Learned estimates of DFT results for known or invented materials (not simulated directly)

Q: What does ML-r2SCAN+rVV10 give for the (010) Mn<sub>3</sub>Se<sub>2</sub>S surface [Cmc2<sub>1</sub>]?
A: The VBM depth below vacuum is 5.91 eV.

Q: What does ML-r2SCAN give for the (01-12) Pu<sub>7</sub>O<sub>12</sub> surface [R-3]?
A: The work function is 3.10 eV.

Q: What does ML-r2SCAN+rVV10 give for RbKSn<sub>2</sub>P<sub>2</sub> [P3m1]?
A: The hole mass is 0.47 m0.

Task: estimate the ML-r2SCAN+rVV10 result for C2/m Ni<sub>3</sub>Sn<sub>4</sub>(100) grown on P6<sub>3</sub>/mmc Ti<sub>2</sub>AlN(0001) (remark: this method failed a lab check).
Answer: work per unit area to separate the interface into two free surfaces 3.98 J m-2